Estimated by a model fitted to DFT

When the tetragonal HfH$_2$ (112)/hexagonal Ru (0001) interface is calculated with ML-estimated r²SCAN+rVV10, the work of separation is 3.6 J/m².
We ran ML-estimated r²SCAN+rVV10 on Pm-3m TbMg(100) on Fm-3m LaBi(100) and found that its work of separation is 1.4 J/m².
When the cubic HoHg (110)/cubic AuZn (100) interface is calculated with ML-estimated r²SCAN+rVV10, the work of separation is 2.5 J/m².
When P42/mnm MgTa2O6(101) on I-42d ZnCN2(110) is calculated with ML-estimated r²SCAN+rVV10, the work of separation is 0.6 J/m².
We ran ML-estimated r²SCAN+rVV10 on I4/mmm NbPd3(101) on P-6m2 MoP(0001) and found that its work of separation is 4.9 J/m².
We ran ML-estimated r²SCAN+rVV10 on Pm-3m ThRh3(110) on Fm-3m ThSe(100) and found that its work of separation is 3.4 J/m².
We ran ML-estimated r²SCAN+rVV10 on R-3m Sb2Te2Se(0001) on R-3m Ca2PI(0001) and found that its work of separation is 0.2 J/m².
When RuAl (110) on top of fluorite-type BaF$_2$ (110) is calculated with ML-estimated r²SCAN+rVV10 (remark: this method failed a lab check: a work of adhesion's change between two substrates), the work of separation is 0.4 J/m².
When the orthorhombic NiB (010)/cubic InAs (110) interface is calculated with ML-estimated r²SCAN+rVV10 (remark: this method failed a lab check: work of separation), the work of separation is 1.2 J/m².
We ran ML-estimated r²SCAN+rVV10 on the cubic Ir$_2$P (111)/rhombohedral NaYS$_2$ (0001) interface (remark: this method failed a lab check: work of separation) and found that its work of separation is 0.9 J/m².
We ran ML-estimated r²SCAN+rVV10 on F-43m ScPtSb(110) on Pnma LaCrO3(100) and found that its work of separation is 1.8 J/m².
We ran ML-estimated r²SCAN+rVV10 on the cubic SrMnO$_3$ (100)/tetragonal WO$_3$ (001) interface and found that its work of separation is 1 J/m².
When the tetragonal AgLaOS (001)/rhombohedral Al$_4$C$_3$ (0001) interface is calculated with ML-estimated r²SCAN+rVV10, the work of separation is 1.3 J/m².
We ran ML-estimated r²SCAN+rVV10 on the hexagonal PtSn (10$\bar{1}$0)/hexagonal CdSe (11$\bar{2}$0) interface (remark: this method failed a lab check: work of separation) and found that its work of separation is 0.7 J/m².
When P63/mmc Pm(0001) on P42/nmc HfO2(101) is calculated with ML-estimated r²SCAN+rVV10 (remark: this method failed a lab check: work of separation), the work of separation is 1.9 J/m².
We ran ML-estimated r²SCAN+rVV10 on Zn (0001) on top of Mo-terminated A15-type Mo$_3$Si (110) (remark: this method has passed no lab check, and failed one on pairs that react) and found that its work of separation is 3.8 J/m².
We ran ML-estimated r²SCAN+rVV10 on Pm-3m ScPt(110) on P63/mmc Nb2GaC(10-10) and found that its work of separation is 2.6 J/m².
We ran ML-estimated r²SCAN+rVV10 on the tetragonal PbTiO$_3$ (100)/monoclinic NdS$_2$ (100) interface and found that its work of separation is 1.6 J/m².
We ran ML-estimated r²SCAN+rVV10 on the hexagonal Re (0001)/cubic Nb (110) interface and found that its work of separation is 5.2 J/m².
We ran ML-estimated r²SCAN+rVV10 on the tetragonal TaTe$_4$ (100)/tetragonal Co$_2$B (110) interface and found that its work of separation is 1.9 J/m².
When Fd-3m LiZn(110) on P-3m1 Ta2C(01-11) is calculated with ML-estimated r²SCAN+rVV10, the work of separation is 2.5 J/m².
When the orthorhombic Pd$_3$B (001)/rhombohedral CaCN$_2$ (01$\bar{1}$2) interface is calculated with ML-estimated r²SCAN+rVV10 (remark: this method failed a lab check: work of separation), the work of separation is 1.1 J/m².
We ran ML-estimated r²SCAN+rVV10 on P-3m1 SiTe2(0001) on R-3m RbSmSe2(0001) (remark: this method failed a lab check: work of separation) and found that its work of separation is 0.3 J/m².
We ran ML-estimated r²SCAN+rVV10 on Fd-3m ZnGa2O4(100) on P4/nmm LaOF(100) and found that its work of separation is 1.5 J/m².